Machine-learning estimates for known or invented materials (not calculations)

Compound	Space group	Theory	Modulus of rigidity [GPa]
La5SnSi2 (lanthanum tin silicide)	No. 140	ML-r²SCAN	25.5
Nb2Zr3Ge4 (niobium zirconium germanide)	No. 35	ML-r2SCAN+rVV10	94